## C24H20As2O12 (space group P-1)
ML-r2SCAN+rVV10 results
electron effective mass m*: 6 m_0